Predictions of a model fitted to DFT for known or invented materials (not first-principles results):

Na₂U₂C₇ in C2/m | ML-r2SCAN | hole mass 4 mₑ
F-43m InSb(100) on Ima2 Ca2Al2O5(010) | ML-r²SCAN+rVV10 with HSE06 band edges | valence band offset of InSb with respect to Ca₂Al₂O₅ 3.2 eV
GaAs/AlAsSb (68.75% Sb) interface (substrate: AlSb(001)) | ML-HSE06 + SOC (remark: this method failed a lab check) | valence band offset of GaAs with respect to AlAs₀.₃₁₂₅Sb₀.₆₈₇₅ 0.3 eV
Co(101̄0)/SnSe monolayer junction | ML-r²SCAN+rVV10 with HSE06 band edges (remark: this method failed a lab check) | n-type barrier height 0.5 eV
melt-quenched amorphous C₆₁B₂₃N₁₆ (1.827 g/cm3) | ML-r²SCAN+rVV10 (remark: a learned potential made the glass) | Young's modulus E 169 GPa
H₁₆Pb₂SeS₇Br₄O₄ in C2/c | ML-r²SCAN and r²SCAN+rVV10 | high-frequency dielectric constant 4.4
amorphous Co76Zr17W7 | ML-r2SCAN (remark: a learned potential made the glass; the modulus is about 15% above a fully relaxed glass's) | Young's modulus E 142 GPa
Sc₄RhAl in F4̄3m | ML-r2SCAN | Drude plasma energy ħΩ_p 1.1 eV
CaOsO₂Cl in P2₁/m | ML-r2SCAN | predicted band gap 0.3 eV
BaPt₄Si₄ in I4/m, (110) surface plane | ML-r2SCAN | E_surf 1.0 J/m2
BeZnIn₂MoW₂N₈ in P1̄ | ML-r2SCAN | effective mass of electrons 0.9 mₑ
In₆S₇(100) (P2₁/m) with a LaPd₃(100) (Pm3̄m) overlayer | ML-r²SCAN+rVV10 with HSE06 band edges (remark: this method failed a lab check) | n-type barrier height 0.3 eV